ML-r2SCAN+rVV10 gives tetragonal RhAg₆H (I4/m, No. 87) a least unscreened plasma energy over polarisations of 4.80 eV.
ML-r²SCAN gives Ba2Mg6ZnCd (R-3m) a least unscreened plasma energy over polarisations of 2.38 eV.
ML-r2SCAN+rVV10 gives hexagonal Zr₄TlTe₅ (P6₃/mmc, No. 194) a least unscreened plasma energy over polarisations of 1.24 eV.
ML-r²SCAN predicts that trigonal Al₃PtW₂ (P-3m1, No. 164) has a least unscreened plasma energy over polarisations of 3.48 eV.
ML-r²SCAN predicts that trigonal Zn₄Ag₂Zr₃ (P-3m1, No. 164) has a least unscreened plasma energy over polarisations of 2.48 eV.
ML-r²SCAN gives tetragonal Ga₂CuPdBa (P4/nmm, No. 129) a least unscreened plasma energy over polarisations of 3.28 eV.
ML-r²SCAN gives tetragonal Sn₂Cu₆Sr (P4/mmm, No. 123) a least unscreened plasma energy over polarisations of 5.06 eV.
ML-r2SCAN+rVV10 predicts that monoclinic WTa₃Te₂S₆ (P2₁/m, No. 11) has a least unscreened plasma energy over polarisations of 0.60 eV.
ML-r²SCAN gives rhombohedral Al₄Zr₃C₆ (R-3m, No. 166) a least unscreened plasma energy over polarisations of 0.85 eV.
ML-r²SCAN gives TbCu2Ga2 (P4/nmm) a least unscreened plasma energy over polarisations of 5.34 eV.
ML-r²SCAN gives hexagonal In₃Cu₂PdSc₃ (P-62m, No. 189) a least unscreened plasma energy over polarisations of 2.15 eV.
ML-r²SCAN gives monoclinic Sr₂Pt₂La (Cm, No. 8) a least unscreened plasma energy over polarisations of 1.94 eV.